Machine-learning estimates, not calculations

Calculations on a complex of substitutional niobium on the hafnium site and substitutional niobium on the hafnium site in m-HfO₂ with estimated HSE06 yield a pair binding energy (isolated defects minus complex) for Nb_Hf× + Nb_Hf× → (Nb_Hf-Nb_Hf)× of 0.13 eV.